non-crystalline silicon boron oxynitride (B/(Si+B) = 0.24, N/(N+O) = 0.44) was studied in ML-r²SCAN+rVV10 (remark: a learned potential made the glass), where its energy of formation from the elements equals -1.95 eV per atom.

amorphous C82B12Si6 at 3.424 g/cm³ was studied in ML-r²SCAN+rVV10 (remark: a learned potential made the glass), where its energy of formation from the elements equals 0.57 eV per atom.

non-crystalline Ti₀.₅₇Al₀.₄₃O₁.₇₈₅ was studied in ML-r²SCAN+rVV10 (remark: a learned potential made the glass), where its energy of formation from the elements equals -3.26 eV per atom.

Within ML-r²SCAN+rVV10, non-crystalline Hf₀.₆Ta₀.₂₆Ti₀.₁₄O₂.₁₃ (remark: a learned potential made the glass) is found to have an energy of formation from the elements of -3.48 eV per atom.

non-crystalline Al₀.₈₁Lu₀.₁₉O₁.₅ was studied in ML-r²SCAN+rVV10 (remark: a learned potential made the glass), where its energy of formation from the elements equals -3.34 eV per atom.

Within ML-r²SCAN+rVV10, non-crystalline Al₀.₈Lu₀.₂O₁.₅ (remark: a learned potential made the glass) is found to have an energy of formation from the elements of -3.35 eV per atom.

non-crystalline Zr₀.₅₇Mg₀.₄₃O₁.₅₇ was studied in ML-r²SCAN+rVV10 (remark: a learned potential made the glass), where its energy of formation from the elements equals -3.40 eV per atom.

Within ML-r²SCAN+rVV10, a-Zr₀.₈₅Ba₀.₁₅ (density 3.274 g/cm³) (remark: a learned potential made the glass) is found to have an energy of formation from the elements of 0.33 eV per atom.

Within ML-r²SCAN+rVV10, amorphous Sb69B19Co12 oxynitride with 17% N (remark: a learned potential made the glass) is found to have an energy of formation from the elements of -1.49 eV per atom.

Within ML-r²SCAN+rVV10, amorphous Y15Te61Se24 (remark: a learned potential made the glass) is found to have an energy of formation from the elements of -0.35 eV per atom.

amorphous Te34Ge5S61 was studied in ML-r²SCAN+rVV10 (remark: a learned potential made the glass), where its energy of formation from the elements equals 0.06 eV per atom.

amorphous Si80B20 oxynitride with 77% N was studied in ML-r²SCAN+rVV10 (remark: a learned potential made the glass), where its energy of formation from the elements equals -1.38 eV per atom.

amorphous Ni62B20Si18 was studied in ML-DFT (r2SCAN) (remark: a learned potential made the glass), where its energy of formation from the elements equals -0.28 eV per atom.

non-crystalline Nb₀.₃₆Si₀.₁₃S₀.₅₁ was studied in ML-r²SCAN+rVV10 (remark: a learned potential made the glass), where its energy of formation from the elements equals -0.78 eV per atom.

amorphous Mo70Si30 oxide was studied in ML-r²SCAN+rVV10 (remark: a learned potential made the glass), where its energy of formation from the elements equals -2.42 eV per atom.

Within ML-r²SCAN+rVV10, non-crystalline Zn₀.₅₁C₀.₄₉ (density 2.539 g/cm³) (remark: a learned potential made the glass) is found to have an energy of formation from the elements of 0.29 eV per atom.

non-crystalline Pb₀.₂₄Sb₀.₂Te₀.₂₅Se₀.₃₁ was studied in ML-r²SCAN+rVV10 (remark: a learned potential made the glass), where its energy of formation from the elements equals -0.22 eV per atom.

non-crystalline Zr₀.₀₄Si₀.₈₇P₀.₀₉ was studied in ML-DFT (r2SCAN) (remark: a learned potential made the glass), where its energy of formation from the elements equals 0.16 eV per atom.

Within ML-r²SCAN+rVV10, non-crystalline Ta₀.₆₉Si₀.₂₇Nb₀.₀₄O₂.₃₆₅ (remark: a learned potential made the glass) is found to have an energy of formation from the elements of -3.00 eV per atom.

Within ML-r²SCAN+rVV10, non-crystalline C-H-B-Si (35 at.% H, 14 at.% B and 8 at.% Si, balance C, density 2.388 g/cm³) (remark: a learned potential made the glass) is found to have an energy of formation from the elements of 0.23 eV per atom.

Within ML-r²SCAN+rVV10, amorphous In76Y24 oxynitride with 71% N (remark: a learned potential made the glass) is found to have an energy of formation from the elements of -1.07 eV per atom.

non-crystalline germanium barium silicon oxynitride (Ba/(Ge+Ba+Si) = 0.24, Si/(Ge+Ba+Si) = 0.23, N/(N+O) = 0.5) was studied in ML-r²SCAN+rVV10 (remark: a learned potential made the glass), where its energy of formation from the elements equals -1.53 eV per atom.

non-crystalline La₀.₆₁Pb₀.₂₈Hf₀.₁₁O₁.₄₁₅ was studied in ML-r²SCAN+rVV10 (remark: a learned potential made the glass), where its energy of formation from the elements equals -3.10 eV per atom.

Within ML-r²SCAN+rVV10, non-crystalline Hf₀.₄₄Nb₀.₃₄Zr₀.₂₂O₂.₁₇ (remark: a learned potential made the glass) is found to have an energy of formation from the elements of -3.39 eV per atom.

Within ML-r²SCAN+rVV10, amorphous 40Bi$_{2}$O$_{3}$-40SiO$_{2}$-12Li$_{2}$O-8P$_{2}$O$_{5}$ (mol%) (remark: a learned potential made the glass) is found to have an energy of formation from the elements of -2.04 eV per atom.

Within ML-r²SCAN+rVV10, amorphous W57Ca28Zr15 oxide (remark: a learned potential made the glass) is found to have an energy of formation from the elements of -2.72 eV per atom.

Within ML-r²SCAN+rVV10, non-crystalline yttrium scandium oxynitride (Sc/(Y+Sc) = 0.15, N/(N+O) = 0.42) (remark: a learned potential made the glass) is found to have an energy of formation from the elements of -2.82 eV per atom.

Within ML-DFT (r2SCAN), a-Ti₀.₅₇Zr₀.₂₃Si₀.₂ (remark: a learned potential made the glass) is found to have an energy of formation from the elements of -0.27 eV per atom.

non-crystalline As₀.₂₈Sb₀.₀₆Se₀.₁S₀.₅₆ was studied in ML-r²SCAN+rVV10 (remark: a learned potential made the glass), where its energy of formation from the elements equals -0.05 eV per atom.

amorphous In9Se65Sr26 was studied in ML-r²SCAN+rVV10 (remark: a learned potential made the glass), where its energy of formation from the elements equals -0.99 eV per atom.

non-crystalline boron silicon oxynitride (Si/(B+Si) = 0.18, N/(N+O) = 0.4) was studied in ML-r²SCAN+rVV10 (remark: a learned potential made the glass), where its energy of formation from the elements equals -1.87 eV per atom.

Within ML-r²SCAN+rVV10, amorphous Ta81Ca11Si8 oxide (remark: a learned potential made the glass) is found to have an energy of formation from the elements of -3.07 eV per atom.